* Ca2ZnAg6Ge3O12 (space group P2221), Zn on Ge's site: ML-r2SCAN with HSE06 band edges (remark: further charges may be stable) (0/-) acceptor level above the valence band 0.76 eV
* TmCsSiS4 (0 1 0) surface (space group P212121), from the bulk band edges: ML-r2SCAN+rVV10 (remark: 4f levels left out) ionisation energy 6.20 eV
* AcSn2Cl8 (space group C2/m): ML-r2SCAN+rVV10 E_form -1.73 eV per atom
* Td-WTe2/single-layer GaSe contact: ML-r2SCAN+rVV10 unrelaxed work of separation W_sep 0.23 J/m^2
* crystalline SnZr gate on HfO2: ML-DFT (r2SCAN) (remark: a learned potential made the glass) unrelaxed work of separation 1.87 J/m^2
* LaIn4N5 (space group Pnma): ML-DFT (r2SCAN) estimated E_g 0.30 eV
* Fr2GeF6 (space group P63/m): ML-DFT (r2SCAN) (remark: without LO-TO splitting) highest-frequency Γ mode without LO–TO splitting 610 1/cm
* a-Ge31Se30Te39: ML-r2SCAN+rVV10 (remark: a learned potential made the glass) mass density ρ_m 4.90 g/cc
* FeHf4Si2Te4N8 (space group C2/m): ML-DFT (r2SCAN) E_form -1.14 eV per atom
* Rh2Zr (10-12) surface (space group P63/mmc): ML-RPBE DFT-RPBE CH3 adsorption energy 0.28 eV
* a-Al0.55Ge0.26Si0.19O1.725: ML-DFT (r2SCAN) (remark: a learned potential made the glass) static dielectric constant ε_0 7.33
* KSbP2S6 (space group P21): ML-hybrid DFT (HSE06) optical permittivity ε_opt 5.10
* In3MgLa3Sr2Ge9 (space group Pm): ML-DFT (r2SCAN) elastic shear modulus 31.4 GPa
* I4/mmm Sr2TiO4 (001) with a Fm-3m GeTe (100) overlayer: ML-r2SCAN+rVV10 (remark: this method failed a lab check) work of separation W_sep 0.67 J/m^2
* Po12O23 (space group P1), neutral v_Po, Po-rich: ML-DFT (r2SCAN) defect formation energy 3.78 eV
* Sc5Si3 on H-terminated diamond(001): ML-DFT (r2SCAN) interfacial energy 1.76 J/m^2
* V4ZnInPt3Rh3 (space group P4/mmm): ML-DFT (r2SCAN) compression modulus 202 GPa
* Sn (space group Fd-3m), isolated Pd solute atom: ML-DFT (r2SCAN) solution energy E_sol (elemental solute reference) 0.16 eV
* AuLa4LiO8 (space group I4/mmm): ML-DFT (r2SCAN) m_h* 2.21 m_0
* FeCoBC (1 1 1) surface (space group P4/nmm): ML-RPBE DFT-RPBE adsorption energy E_ads of N -0.12 eV
* CsYGeS4 (space group P21): ML-DFT (r2SCAN) compression modulus 22.6 GPa
* monolayer α-In2Se3 (octahedral In down) on Ni(111): ML-r2SCAN+rVV10 with HSE06 band edges (remark: this method failed a lab check) barrier height Φ_Bn -0.32 eV
* YCu (space group Pm-3m), Cu migration by the interstitial mechanism, path: the easiest: ML-r2SCAN on a learned potential's paths migration barrier 0.25 eV
* V4Ti8Sc2HfN15 (space group R3m): ML-r2SCAN, from the Fermi surface directionally averaged Drude plasma energy 3.25 eV